Estimated by a model fitted to DFT

The Ta_Hf-W_Hf pair in HfO2 (Pca21) was studied in surrogate HSE06 (remark: shallow levels aren't counted), where its -1/-3 charge-state transition energy above the VBM equals 5.05 eV. A nearest-neighbor pair of carbon replacing an oxygen atom and carbon replacing a gallium atom in monoclinic Ga2O3 was studied in estimated HSE06 (remark: shallow levels aren't counted), where its ε(0/-1) − E_V equals 3.38 eV. Within ML-HSE06, the nearest-neighbour pair of the Zn-on-C substitution and Be occupying one Si site in 4H-SiC (remark: shallow levels aren't counted) is found to have a (-2/-3) level measured from the valence band maximum of 2.74 eV. Within ML-predicted HSE06, Be replacing a Zr atom next to N at an O site in monoclinic ZrO2 (P21/c) (remark: shallow levels aren't counted) is found to have an energy of the +3/+2 transition above the valence band top of 1.57 eV. A complex of one Al atom in place of a host B atom and Sn substituting for B at nearest-neighbour separation in hexagonal BN was studied in ML-predicted HSE06 (remark: shallow levels aren't counted), where its position of the -1/-2 level above the VBM equals 5.46 eV. Within surrogate HSE06, a nearest-neighbor pair of C replacing an O atom and Ag in place of one Al atom in α-Al2O3 (remark: shallow levels aren't counted) is found to have a location of ε(+2/+1) above the valence band edge of 2.38 eV.